Estimates, from a fitted model

ML-estimated forbidden gap [eV]
Hg2Ru1.6Re0.4O7 (Fd-3m) is 0.9
Ca2Cu2B4O10 (No. 14) is 3.0
In2Ga3Si3Ag5Te16 is 1.2
Rh0.92Ga0.08I3 is 1.2
CsPbI1.4Br1.6 is 2.1
Hf4.25Zr0.75Mn6Se16 is 1.1
BiTlTeSe2 is 0.41
Na2LiSbO3 is 3.7
K1.98Na0.02Hg3Ge2S8 is 2.7
Ni3C9S22 is 2.3
TbIn3Re2Te2S8 is 1.0
Na3ErO4 is 3.9
PbFe0.23Nb0.77O3 is 2.1
DyNb0.1V0.9O4 is 3.7
MgTeGeO6 is 4.5
LiTaTe2O7 (No. 63) is 3.9
CsBe3V7PbO22 is 2.4
Ru0.85Ir0.15H7C3S2O is 2.2
TiIrS4 is 0.68
NiTe0.15S0.85 is 0.21
InSb0.26As0.74 is 0.20
ZnNi2(VO4)2 is 2.1
Cs1.2Rb0.8PdBr6 is 1.5
SiCd8Te12Hg2 is 1.0
(NH4)2CuBr4 is 2.2
Mg0.1Zn0.9SiN2 is 4.6
SrZnGeS4 is 3.4
Bi4GaSbS9 is 1.3
Sr3SiCl2 is 1.2
Pr2CdS4 is 2.3
PbKI is 1.6
NaAlSnS4 is 2.9